Surrogate-model predictions

ML-predicted HSE06 hybrid DFT predicts that B on Si's site next to Na on Si's site in alpha-quartz SiO2 in P3221 has a binding energy E_b ((B_Si-Na_Si)′′ formed from B_Si′ + Na_Si′, > 0 is attractive) of 0.87 eV.
estimated HSE06 hybrid DFT gives substitutional P on the Ti site adjacent to the Ti self-interstitial in anatase TiO₂ a binding energy E_b ((P_Ti-Tiᵢ)••• formed from P_Ti• + Tiᵢ••, > 0 is attractive) of 0.81 eV.
ML-estimated HSE06 hybrid DFT gives the Ag–vacancy pair in diamond cubic Si (remark: shallow levels aren't counted) a transition level ε(+/0) measured from the VBM of 0.14 eV.
estimated HSE06 hybrid DFT gives substitutional C on the O site adjacent to the F interstitial in ZrHfO₄ in Pc, no. 7 (compositionally ordered alloy) a binding energy E_b (n-type limit, E_F = E_c, > 0 is attractive) of -0.06 eV.
surrogate HSE06 hybrid DFT predicts that substitutional Y on the Zr site adjacent to the Cr interstitial in monoclinic ZrO₂ has a binding energy E_b ((Y_Zr-Crᵢ)••• formed from Y_Zr× + Crᵢ•••, > 0 is attractive) of 0.56 eV.
ML-estimated HSE06 hybrid DFT predicts that substitutional Ni on the Si site adjacent to the Cr interstitial in ZrSiO₄ in I4₁/amd, no. 141 has a binding energy E_b ((Ni_Si-Crᵢ)′ formed from Ni_Si′′ + Crᵢ•, > 0 is attractive) of 1.73 eV.
ML-estimated HSE06 hybrid DFT gives C on O's site next to Si on Sn's site in α-SnO in P4/nmm a binding energy E_b ((C_O-Si_Sn)•••••• formed from C_O•••• + Si_Sn× + 2 h⁺, > 0 is attractive) of 1.35 eV.
ML-predicted HSE06 hybrid DFT predicts that substitutional Na on the In site adjacent to substitutional Sb on the In site in zinc blende InP in F-43m, no. 216 has a binding energy E_b ((Na_In-Sb_In)× formed from Na_In′′ + Sb_In••, > 0 is attractive) of 1.21 eV.
ML-estimated HSE06 hybrid DFT gives substitutional N on the O site adjacent to substitutional Ta on the Ga site in monoclinic Ga₂O₃ (remark: shallow levels aren't counted) a transition level ε(2+/+) measured from the VBM of 1.03 eV.
ML-estimated HSE06 hybrid DFT gives substitutional Mg on the Al site adjacent to substitutional P on the As site in zinc blende AlAs a binding energy E_b (E_F = E_v + E_g/2, > 0 is attractive) of 0.22 eV.
surrogate HSE06 hybrid DFT gives substitutional Fe on the Si site adjacent to the H interstitial in Si₂N₂O in Cmc2₁, no. 36 a binding energy E_b ((Fe_Si-Hᵢ)′′′ formed from Fe_Si′′ + Hᵢ′, > 0 is attractive) of -0.83 eV.
surrogate HSE06 hybrid DFT gives substitutional Si on the Y site adjacent to the Cl interstitial in cubic Y₂O₃ in Ia-3, no. 206 (remark: shallow levels aren't counted) a transition level ε(0/2-) measured from the VBM of 4.92 eV.
ML-estimated HSE06 hybrid DFT gives interstitial I (Iᵢ) diffusion in wurtzite GaN (charge state +3) a migration barrier of 1.55 eV.
ML-HSE06 hybrid DFT gives Ga on C's site next to P on C's site in C in Fd-3m a binding energy E_b (E_F = E_v + E_g/2, > 0 is attractive) of -0.34 eV.
surrogate HSE06 hybrid DFT gives a substitutional Sn impurity adjacent to the vanadium interstitial in Ge-I a binding energy E_b ((Sn_Ge-vanadiumᵢ)• formed from Sn_Ge× + vanadiumᵢ•, > 0 is attractive) of 0.12 eV.
ML-estimated HSE06 hybrid DFT predicts that substitutional Ca on the In site adjacent to the Cu interstitial in bixbyite In₂O₃ in Ia-3, no. 206 has a binding energy E_b (neutral pair from neutral constituents, > 0 is attractive) of 2.76 eV.